ML estimates for materials that may not exist (not calculations)

We ran ML-r2SCAN+U on trigonal Sc2Ni3Ag2F14 in P-31c, #163 and found that its m*_DOS (electrons) is 0.7 m_0.
We ran ML-r2SCAN+rVV10 on monoclinic CsTaBr6 in C2/c, #15 and found that its m*_DOS (electrons) is 4 m_0.
We ran ML-r²SCAN on cubic Na7Ag7P2S12 in P2_13, #198 and found that its m*_DOS (electrons) is 0.5 m_0.
When triclinic SrCo(CO3)2 in P-1, #2 is calculated with ML-r2SCAN+U, the m*_DOS (electrons) is 15 m_0.